| crystal | symmetry | case | theory | remark | transition level above valence band (0/-1) [eV] |
|---|---|---|---|---|---|
| MgCdSi₂P₄ | I-4 | point defect Se_P | ML-r2SCAN with HSE06 band edges | further charges may be stable | 2.07 |